Machine-learning estimates for possibly hypothetical materials (not simulated directly).

1. tetragonal SrMgSbF (P4/nmm), Te<sub>Sb</sub>: ML-r2SCAN with HSE06 band edges (remark: further charges may be stable) (+/0) charge transition level above the VBM 1.70 eV
2. cubic In<sub>3</sub>GaAs<sub>4</sub> (P-43m), Sn<sub>In</sub>: ML-r2SCAN+rVV10 with HSE06 band edges (remark: further charges may be stable) (+/0) charge transition level above the VBM 0.57 eV
3. Rb4NaTl3Br8 (R-3m), Tl on Na's site: ML-HSE (remark: further charges may be stable) (+/0) charge transition level above the VBM 1.40 eV
4. monoclinic Ca<sub>2</sub>P<sub>2</sub>S<sub>6</sub> (P2<sub>1</sub>/c), Cl<sub>S</sub>: ML-r2SCAN with HSE06 band edges (remark: further charges may be stable) (+/0) charge transition level above the VBM 2.11 eV
5. CaO<sub>2</sub>C<sub>2</sub>N<sub>2</sub> (C2/c, monoclinic), La<sub>Ca</sub> defect: ML-r2SCAN with HSE06 band edges (remark: further charges may be stable) (+/0) charge transition level above the VBM 4.26 eV
6. rhombohedral CdInSbTe (R3m), Gd<sub>Cd</sub>: ML-r2SCAN+rVV10 with HSE06 band edges (remark: further charges may be stable; 4f levels left out) (+/0) charge transition level above the VBM 0.81 eV
7. triclinic SrTaO<sub>3</sub>F (P-1), La<sub>Sr</sub>: ML-DD-RSH-CAM (remark: further charges may be stable) (+/0) charge transition level above the VBM 6.51 eV
8. Sm2Si2O7 (C2/m), Sm on Si's site: ML-HSE (remark: further charges may be stable; 4f levels left out) (+/0) charge transition level above the VBM 0.51 eV
9. orthorhombic MgMoTeO<sub>6</sub> (P2<sub>1</sub>2<sub>1</sub>2), Cr<sub>Mg</sub>: ML-HSE (remark: further charges may be stable) (+/0) charge transition level above the VBM 3.57 eV
10. monoclinic MgSiAsP (Cc), Gd<sub>Mg</sub>: ML-HSE (remark: further charges may be stable; 4f levels left out) (+/0) charge transition level above the VBM 1.83 eV
11. MgCO3 (R-3c), N on O's site: ML-HSE (remark: further charges may be stable) (+/0) charge transition level above the VBM 1.01 eV
12. monoclinic Na<sub>6</sub>Al<sub>3</sub>Zn<sub>3</sub>Br<sub>7</sub>F<sub>14</sub> (P2<sub>1</sub>/m), Al<sub>i</sub>: ML-r2SCAN with HSE06 band edges (remark: further charges may be stable) (+/0) charge transition level above the VBM 4.01 eV
13. AgCd2GaS4 (Pmn21), As on Ga's site: ML-r2SCAN with HSE06 band edges (remark: further charges may be stable) (+/0) charge transition level above the VBM 1.17 eV
14. orthorhombic CaZnS<sub>2</sub> (Pna2<sub>1</sub>), V<sub>Ca</sub>: ML-HSE (remark: further charges may be stable) (+/0) charge transition level above the VBM 0.76 eV
15. SnTe (R-3), F on Te's site: ML-r2SCAN with HSE06 band edges (remark: further charges may be stable) (+/0) charge transition level above the VBM 0.37 eV
16. orthorhombic LaF<sub>3</sub> (Pnma), O<sub>F</sub>: ML-r2SCAN with HSE06 band edges (remark: further charges may be stable) (+/0) charge transition level above the VBM 2.03 eV
17. cubic ZnS (F-43m), Mn<sub>Zn</sub>: ML-HSE (remark: further charges may be stable) (+/0) charge transition level above the VBM 0.01 eV
18. rhombohedral As<sub>2</sub>SeS<sub>2</sub> (R-3m), As<sub>i</sub>: ML-r2SCAN+rVV10 with HSE06 band edges (remark: further charges may be stable) (+/0) charge transition level above the VBM 1.08 eV
19. cubic ScPdSb (F-43m), Se<sub>Sb</sub>: ML-r2SCAN with HSE06 band edges (remark: further charges may be stable) (+/0) charge transition level above the VBM 0.38 eV
20. YV3O9 (P21/m), O vacancy: ML-DD-RSH-CAM (remark: further charges may be stable) (+/0) charge transition level above the VBM 4.47 eV
21. monoclinic Li<sub>5</sub>Nd<sub>5</sub>Ge<sub>5</sub>Se<sub>8</sub>O<sub>12</sub> (C2/c), V<sub>O</sub>: ML-DD-RSH-CAM (remark: further charges may be stable; 4f levels left out) (+/0) charge transition level above the VBM 1.35 eV
22. rhombohedral Ag<sub>6</sub>Zn<sub>3</sub>As<sub>4</sub>Te<sub>12</sub> (R3), V<sub>Te</sub>: ML-HSE (remark: further charges may be stable) (+/0) charge transition level above the VBM 0.32 eV
23. LiBaAs (P-6m2), Se on As's site: ML-HSE (remark: further charges may be stable) (+/0) charge transition level above the VBM 1.16 eV
24. Zn3GaN3 (P2/m), interstitial N: ML-r2SCAN with HSE06 band edges (remark: further charges may be stable) (+/0) charge transition level above the VBM 0.95 eV
25. orthorhombic Sr<sub>2</sub>ScGaS<sub>5</sub> (Cmc2<sub>1</sub>), Fe<sub>Sc</sub>: ML-r2SCAN with HSE06 band edges (remark: further charges may be stable) (+/0) charge transition level above the VBM 0.44 eV
26. AgCaPO4 (P21/c), interstitial Ag: ML-HSE (remark: further charges may be stable) (+/0) charge transition level above the VBM 3.12 eV
27. tetragonal CaMg<sub>3</sub>SiN<sub>4</sub> (I4<sub>1</sub>/a), Cu<sub>N</sub>: ML-r2SCAN with HSE06 band edges (remark: further charges may be stable) (+/0) charge transition level above the VBM 1.86 eV
28. orthorhombic K<sub>8</sub>Na<sub>7</sub>Nd<sub>2</sub>CuS<sub>11</sub> (Pnma), Sr<sub>K</sub>: ML-HSE (remark: further charges may be stable; 4f levels left out) (+/0) charge transition level above the VBM 2.73 eV
29. monoclinic LiCuCO<sub>3</sub> (P2<sub>1</sub>/c), S<sub>O</sub>: ML-r2SCAN with HSE06 band edges (remark: further charges may be stable) (+/0) charge transition level above the VBM 0.29 eV
30. tetragonal MgAl<sub>2</sub>SiN<sub>4</sub> (I-42m), Al<sub>Mg</sub>: ML-r2SCAN with HSE06 band edges (remark: further charges may be stable) (+/0) charge transition level above the VBM 4.45 eV
31. orthorhombic Rb<sub>2</sub>AsH (Cmcm), V<sub>H</sub>: ML-r2SCAN with HSE06 band edges (remark: further charges may be stable) (+/0) charge transition level above the VBM 0.52 eV
32. orthorhombic SiO<sub>2</sub> (C222<sub>1</sub>), F<sub>O</sub>: ML-HSE (remark: further charges may be stable) (+/0) charge transition level above the VBM 4.92 eV